Surrogate-model predictions

Calculations on a tetragonal TiGa3(001)/orthorhombic Y3TaO7(010) junction with ML-estimated r²SCAN+rVV10 (remark: this method failed a lab check: work of separation) yield an interface separation energy of 1.13 J m⁻².
Calculations on an orthorhombic MoP2(111)/orthorhombic ZnSb(001) junction with ML-estimated r²SCAN+rVV10 (remark: this method failed a lab check: work of separation) yield an interface separation energy of 1.25 J m⁻².
Calculations on a cubic LuPd(100)/trigonal CaMg2Sb2(0001) junction with ML-estimated r²SCAN+rVV10 (remark: this method failed a lab check: work of separation) yield an interface separation energy of 1.47 J m⁻².
With ML-estimated r²SCAN+rVV10, we obtain for a NaCl-type InTe(100)/trigonal La2O2S(01-11) junction (remark: this method failed a lab check: work of separation) an interface separation energy of 0.5 J m⁻².
Calculations on a hexagonal Ti2AlC(0001)/B32 LiGa(110) junction with ML-estimated r²SCAN+rVV10 yield an interface separation energy of 3.05 J m⁻².
Calculations on a chalcopyrite CaGeN2(110)/tetragonal TeO2(110) junction with ML-estimated r²SCAN+rVV10 yield an interface separation energy of 1.88 J m⁻².
Calculations on a Chevrel-phase Mo3Te4(10-11)/monoclinic TaSe3(001) junction with ML-estimated r²SCAN+rVV10 yield an interface separation energy of 0.36 J m⁻².
With ML-estimated r²SCAN+rVV10, we obtain for a B2 TbZn(111)/face-centered cubic Rh(100) junction an interface separation energy of 4.5 J m⁻².
With ML-estimated r²SCAN+rVV10, we obtain for a cubic ZrIr3(100)/cubic CoGa(110) junction an interface separation energy of 4.44 J m⁻².
Calculations on a body-centered cubic Ta(111)/hexagonal Tm(10-11) junction with ML-estimated r²SCAN+rVV10 yield an interface separation energy of 3.35 J m⁻².
Calculations on P63/mmc Pm(0001) on Fm-3m Ar(110) with ML-estimated r²SCAN+rVV10 (remark: this method failed a lab check: work of separation) yield an interface separation energy of 0.25 J m⁻².
With ML-estimated r²SCAN+rVV10, we obtain for an ε-Cu15Si4(100)/L12 ThRh3(100) junction an interface separation energy of 4.33 J m⁻².